Machine-learning estimates for real and hypothetical materials (not first-principles results).

- orthorhombic Sn<sub>2</sub>S<sub>3</sub>(001)/perovskite YScO<sub>3</sub>(100): ML-r2SCAN+rVV10 with HSE06 band edges VBO (film relative to the substrate) 2.30 eV
- MnSi<sub>15</sub>As<sub>8</sub> [No. 24], C substituting for As: ML-HSE06 hybrid DFT (remark: further charges may be stable) ε(0/-) − E<sub>v</sub> 0.16 eV
- amorphous Si–Ta–O–N (26.8 at.% Si, 8 at.% Ta, 48.2 at.% O and 16.9 at.% N): ML-HSE06 hybrid DFT (remark: a learned potential made the glass) estimated band gap E<sub>g</sub> including band-tail states 3.43 eV
- copper(II) metaphosphate (CuP<sub>2</sub>O<sub>6</sub>) [No. 14]: ML-r2SCAN, quasi-harmonic to first order α<sub>V</sub>/3 at 300 K (r2SCAN) 10.0 10⁻⁶/K